Output of a DFT surrogate for known or invented materials:

| Formula | Functional | Remark | Formation energy [eV/atom] |
|---|---|---|---|
| amorphous Zr59W41 at 2.347 g/cm³ | ML-r2SCAN+rVV10 | a learned potential made the glass | 0.36 |
| Al35.1Zn6.2O58.8 glass | ML-r2SCAN+rVV10 | a learned potential made the glass | -3.02 |